Output of a DFT surrogate for real and hypothetical materials.

When Sm2O2S (I-42d) is calculated with ML-r2SCAN, the electron mass (in the ab plane) is 0.7 m_e.

When SrCaNCl (R3m, #160) is calculated with ML-r2SCAN, the electron mass (in the ab plane) is 0.6 m_e.

When Fr2VCl5F (I4mm, #107) is calculated with ML-r2SCAN+U+rVV10, the electron mass (in the ab plane) is 13 m_e.

When NaLiCa2Br6 (R3, #146) is calculated with ML-r2SCAN+rVV10, the electron mass (in the ab plane) is 0.4 m_e.

We ran ML-r2SCAN+rVV10 on K2SeO3 (P-3m1, #164) and found that its electron mass (in the ab plane) is 1.5 m_e.

When KYCr2O8 (P-3m1, #164) is calculated with ML-r2SCAN, the electron mass (in the ab plane) is 1.6 m_e.

We ran ML-r2SCAN+rVV10 on Na2MgEuBi2 (P-4m2, #115) and found that its electron mass (in the ab plane) is 0.22 m_e.

When TbAsS4 (I41/amd) is calculated with ML-r2SCAN, the electron mass (in the ab plane) is 1.0 m_e.